To the reader: each result here is what a machine-learned model estimates the named functional would give, not a calculation or measurement. Some random noise has been added.

Density functional theory with ML-r2SCAN puts the relaxed work of adhesion for a layer of Cr(110) on a substrate of VC(110) (rock salt structure) with S at 11.0 atoms per nm² sandwiched between them (remark: not checked against measurements) at 1.3 J/m².
This section concerns the Co(0001)/TiC(110) (rock salt structure) interface after the addition of H impurities at 1.3e15 cm⁻² (remark: not checked against measurements), whose relaxed separation energy per unit area in ML-r2SCAN is 3.14 J/m².
What does ML-r2SCAN+rVV10 give for the interfacial work of separation (both surfaces relaxed, impurity retained by the one that binds it more strongly) of the Ni(001)/rock salt-type MgO(001) junction incorporating an amount of Cr equivalent to 2/3 ML (remark: this method failed a lab check: a work of adhesion's change between two substrates)? 1.5 J/m2.
Within the ML-r2SCAN+rVV10 approximation, the work of separation for the Rh(001)/spinel-type ZnAl2O4(001) junction incorporating 9.2 H atoms per square nanometre (remark: this method failed a lab check: a work of adhesion's change between two substrates) takes the value 1.11 J/m2.
Result for the interface between Bi(0001) and tugarinovite-type MoO2(-101) containing Cl at 0.62 monolayer coverage (remark: not checked against measurements), ML-r2SCAN level, relaxed work of separation: 0.1 J/m2.
Method: ML-r2SCAN+rVV10; property: interfacial work of separation; structure: an interface holding O at 0.56 monolayer coverage between Cr(110) and rock salt-type NaCl(001) (remark: this method failed a lab check: a work of adhesion's change between two substrates); value: 0.7 J/m².
Going by ML-r2SCAN+rVV10, the work of separation after relaxation for Tl(0001) deposited over C at an areal density of 2.8 nm^-2 on Ga2O3(100) (β-gallia structure) (remark: this method failed a lab check: a work of adhesion's change between two substrates) should be 0.4 J/m2.
